At the ML-r2SCAN level, NbCr4Al (space group F-43m) shows an orientation-averaged linear expansion coefficient α(300 K) of 6.0 ×10⁻⁶ K⁻¹. According to ML-r2SCAN, BaZrWO6 (space group C2) has a low-frequency dielectric constant of 17.1. According to ML-r2SCAN, the dilithium metasilicate (131) surface (space group C2/c) has an ionization energy of 6.20 eV. According to ML-r2SCAN, Zr$_{2}$Ac$_{2}$As$_{4}$S$_{4}$O$_{9}$ (space group P2$_{1}$) has an electronic contribution to the dielectric constant of 4.98. At the ML-HSE06 level, the Co$_{2}$CaO$_{4}$ (110) surface (space group P4$_{1}$22) (from the bulk band edges) shows an ionization energy of 5.62 eV. At the ML-r2SCAN level, the (001) surface of MnFe5B16P16S6 (space group C2) shows a surface energy γ of 1.24 J/m2. At the ML-r2SCAN level, NaBa$_{3}$AsO$_{6}$ (space group R$\bar{3}$c) shows a m$_{e}$* of 0.52 m0. According to ML-r2SCAN, SiGe(001) covered by LaTe has an energy per unit interface area of 0.50 J/m2. According to ML-r²SCAN with HSE06 band edges, CoPt on AlGaN2(000-1) (remark: this method failed a lab check) has a barrier height Φ$_{Bn}$ of 2.20 eV. According to ML-HSE06 with spin–orbit coupling, the InP/AlGaAs (Al content 50%) heterojunction, (001) orientation, at the in-plane lattice constant of GaAs (remark: this method failed a lab check) has a conduction-band offset (Al$_{0.5}$Ga$_{0.5}$As minus InP) of 0.56 eV. According to ML-r2SCAN, melt-quenched amorphous As$_{0.42}$Sb$_{0.29}$S$_{0.29}$ (remark: a learned potential made the glass) has a dielectric constant κ (static) of 21.3. According to ML-r2SCAN, melt-quenched amorphous In$_{0.36}$Ge$_{0.41}$Te$_{0.23}$ (remark: a learned potential made the glass) has a dielectric constant κ (static) of 29.4. At the ML-r2SCAN level, Mg$_{17}$CaBa (space group R3m) shows a compression modulus of 33.9 GPa. At the ML-r2SCAN level, the interchange of one Cr atom and one C atom in Cr$_{4}$C$_{3}$ (space group Pm$\bar{3}$m) (charge: 0) shows a formation energy of a close antisite pair of 5.50 eV. According to ML-r2SCAN, KCd4V3O12 (space group Cc) has an effective mass (holes) of 4.7 m0. At the ML-HSE06 level, the C$_{28}$H$_{34}$N$_{4}$O$_{4}$ (102) surface (space group P$\bar{1}$) (from the bulk band edges) shows an ionization energy of 5.79 eV.